A (100) slab of tetragonal Zn₂Au₆Ga [P4₂/mnm] was studied in ML-r2SCAN, where its surface energy γ equals 0.88 J m⁻².